Predictions of a model fitted to DFT for real and hypothetical materials.

| Compound | Symmetry | Case | Method | Result |
|---|---|---|---|---|
| YEuV2O8 | I-4m2 | - | ML-r²SCAN shifted to the HSE06 gap | onset of direct absorption at 1 per μm 3.40 eV |
| rubidium perrhenate | R3, #146 | - | ML-PBE0 | volume 21.3 Å³ per atom |
| LuTbS3 | Pnma, #62 | at 300 K | ML-r²SCAN | lattice thermal conductivity 1.76 W/(m K) |
| Li5Tm4Si4O16F | I-4 | - | ML-r²SCAN | electron mass (along c) 0.57 m_e |
| MnFeCo5 | P63/mmc | - | ML-r²SCAN | log moment slope with log volume 0.54 |
| AlAs0.0625Sb0.9375/In0.875Al0.125As0.8125P0.1875 on GaSb(001) | - | - | ML-HSE06 + spin-orbit coupling | estimated second layer's gap 0.552 eV |
| CaAcReN4 | P21/m | - | ML-HSE06 | estimated least direct gap with spin-orbit coupling 3.28 eV |
| Mg6Sn2B3N10Cl3 | C2 | - | ML-r²SCAN | hole Frohlich coupling 5.3 |
| NiZn3Sc4 | P4/mmm, #123 | - | ML-r²SCAN | universal anisotropy index 0.95 |
| Au2Mo2CO2 | P-3m1, #164 | - | ML-r²SCAN | permittivity at 633 nm (ε2) 13.7 |
| Ca2Au4ZnGe3 | P-4m2 | - | ML-r²SCAN | estimated band gap with spin-orbit coupling 0.00 eV |
| Ni3Mg2B10 | P6/mmm, #191 | - | ML-r²SCAN | absorption of a small sphere in water (400 to 700 nm) 16.6 μm²/μm³ |